None of the values below was calculated or measured; each is a machine-learned estimate of what the named method would yield. Some random noise has been added.

Next is a complex of the vanadium-on-Sn substitution and one C atom in place of a host O atom at nearest-neighbour separation in SnO2 (P42/mnm) (remark: all defects neutral), where ML-estimated HSE06 puts the defect-defect binding energy at 1.3 eV.
The ML-estimated r2SCAN value of the segregation energy (dopant energy at the best interface site minus that inside the semiconductor) for a single S interstitial at the interface of amorphous In0.9P0.1O1.6 on Si(001) (remark: an idealized interface; a learned potential made the glass) is -1.13 eV.
Within the ML-estimated r2SCAN+rVV10 approximation, the relaxed work of separation (impurity left on the energetically preferred surface) for the NiAl(110)/NbN(001) (rock salt structure) junction incorporating Cl at a coverage of 0.20 ML (remark: this method has passed no lab check, and failed one on pairs that react) takes the value about 0.6 J/m².
We report the ML-estimated r2SCAN relaxed separation work (lower of the values for leaving the impurity on the film or on the substrate) for the W(110)-on-SiO2(0001) (quartz structure) interface carrying Cl at a dose of 3.6e14 cm^-2 (remark: not checked against measurements) as about 0.01 J/m².
The predicted neutral-pair binding energy (positive when the pair is more stable than its separate neutral parts) for substitutional S on the Te site with a single Cr interstitial as its nearest neighbour in ZnTe, using ML-estimated HSE06, is about 0.48 eV.
